Estimated by a model fitted to DFT

{"formula": "orthorhombic Si2N2O", "case": "C at an interstitial site in the first coordination shell of an extra H atom between lattice sites", "xc": "ML-HSE06", "binding energy evaluated at the valence band's top [eV]": -1.26}
{"formula": "diamond cubic Si", "sg": "Fd-3m", "case": "1NN complex of Co at an interstitial site with La at a site normally held by Si", "xc": "surrogate HSE06", "binding energy when E_F lies at mid-gap [eV]": 0.73}
{"formula": "4H-SiC", "case": "first-neighbour pair formed by substitutional As on the Si site and the Se-on-Si substitution", "xc": "ML-estimated HSE06", "association energy for As_Si(+1) + Se_Si(0) → As_Si–Se_Si(+1) [eV]": 0.22}
{"formula": "monoclinic HfO2", "sg": "P21/c", "case": "Zr on Hf's site next to interstitial Na", "xc": "estimated HSE06", "energy lowering upon pairing, Zr_Hf(0) + Na_i(-1) → Zr_Hf–Na_i(-1) [eV]": 0.39}